Predictions of a model fitted to DFT for materials that may not exist:

Within ML-r2SCAN with hybrid band edges, amorphous Er2Mg2O5 on monolayer MoSe2 (remark: a learned potential made the glass; this method failed a lab check; 4f levels left out) is found to have an electron barrier of 2.80 eV.